Values estimated by a neural network for known or invented materials (not calculations)

La5Al5Sn (space group P-6m2) by ML-r2SCAN meta-GGA → electronic DOS at the Fermi energy 0.626 per eV per atom
Mn2Au2Ag3 (space group P1, triclinic) by ML-r2SCAN meta-GGA → electronic DOS at the Fermi energy 0.306 per eV per atom
Nb8B3Pt4O3 (space group I-4m2) by ML-r2SCAN meta-GGA → electronic DOS at the Fermi energy 0.426 per eV per atom
RhPtMn4Sm2 (space group R-3m, rhombohedral) by ML-r2SCAN meta-GGA → electronic DOS at the Fermi energy 0.596 per eV per atom
SiFe2Ga2 (space group P4/mbm, tetragonal) by ML-r2SCAN meta-GGA → electronic DOS at the Fermi energy 0.320 per eV per atom
Zn16Y2Si (space group R3m, rhombohedral) by ML-r2SCAN meta-GGA → electronic DOS at the Fermi energy 0.207 per eV per atom
W2RuSn5In12Al10 (space group P4/nmm, tetragonal) by ML-r2SCAN meta-GGA → electronic DOS at the Fermi energy 0.398 per eV per atom
SnIn4Ca3 (space group Cmcm, orthorhombic) by ML-r2SCAN meta-GGA → electronic DOS at the Fermi energy 0.318 per eV per atom
YCu5 (space group F-43m) by ML-r2SCAN meta-GGA → electronic DOS at the Fermi energy 0.579 per eV per atom
SnInMg (space group P-62m, hexagonal) by ML-r2SCAN meta-GGA → electronic DOS at the Fermi energy 0.412 per eV per atom
InZnIr2Co2Zr2 (space group P-4m2, tetragonal) by ML-r2SCAN meta-GGA → electronic DOS at the Fermi energy 0.304 per eV per atom
AuY3C2 (space group P63/mmc, hexagonal) by ML-r2SCAN meta-GGA → electronic DOS at the Fermi energy 0.0531 per eV per atom
Rh8IrV2Al3Ti2 (space group Imm2, orthorhombic) by ML-r2SCAN meta-GGA → electronic DOS at the Fermi energy 0.390 per eV per atom
Sn2PdIrCa (space group P4/nmm, tetragonal) by ML-r2SCAN meta-GGA → electronic DOS at the Fermi energy 0.462 per eV per atom
AgCo3La3 (space group P63/m, hexagonal) by ML-r2SCAN meta-GGA → electronic DOS at the Fermi energy 0.633 per eV per atom
ZnGa2In (space group Pmmm, orthorhombic) by ML-r2SCAN meta-GGA → electronic DOS at the Fermi energy 0.349 per eV per atom
AlNi2P (space group P21/c, monoclinic) by ML-r2SCAN meta-GGA → electronic DOS at the Fermi energy 0.290 per eV per atom
Cr11Si5 (space group I4132, cubic) by ML-r2SCAN meta-GGA → electronic DOS at the Fermi energy 0.536 per eV per atom
Ba3LaS4 (space group Cmmm) by ML-r2SCAN+rVV10 → electronic DOS at the Fermi energy 0.270 per eV per atom
Mo6HoTe8 (space group R-3, rhombohedral) by ML-r2SCAN meta-GGA → electronic DOS at the Fermi energy 0.512 per eV per atom
Pd9RhCo2 (space group Pmmn, orthorhombic) by ML-r2SCAN meta-GGA → electronic DOS at the Fermi energy 0.84 per eV per atom
Al2Zn3Sc3 (space group Cmcm, orthorhombic) by ML-r2SCAN meta-GGA → electronic DOS at the Fermi energy 0.612 per eV per atom
Ti5Al2Sn (space group I4/mcm) by ML-r2SCAN meta-GGA → electronic DOS at the Fermi energy 0.689 per eV per atom
HfAu2Zn (space group P21) by ML-r2SCAN meta-GGA → electronic DOS at the Fermi energy 0.388 per eV per atom
Zn6Ir5Al (space group Immm, orthorhombic) by ML-r2SCAN meta-GGA → electronic DOS at the Fermi energy 0.245 per eV per atom
Y12Si2PdPt3 (space group Cmc21, orthorhombic) by ML-r2SCAN meta-GGA → electronic DOS at the Fermi energy 0.77 per eV per atom
Zn9Co2Ca (space group I41/amd, tetragonal) by ML-r2SCAN meta-GGA → electronic DOS at the Fermi energy 0.443 per eV per atom
Au9Pd2Ca (space group R-3m, rhombohedral) by ML-r2SCAN meta-GGA → electronic DOS at the Fermi energy 0.309 per eV per atom
Bi10Ta2NO3 (space group R3m, rhombohedral) by ML-r2SCAN meta-GGA → electronic DOS at the Fermi energy 0.215 per eV per atom
ZnGa (space group P21/m, monoclinic) by ML-r2SCAN+rVV10 → electronic DOS at the Fermi energy 0.252 per eV per atom
Ni3ZnAl12Mn3Sr3 (space group Cmcm, orthorhombic) by ML-r2SCAN meta-GGA → electronic DOS at the Fermi energy 0.333 per eV per atom
SrZnGaSi2Rh3 (space group P63/mmc, hexagonal) by ML-r2SCAN meta-GGA → electronic DOS at the Fermi energy 0.371 per eV per atom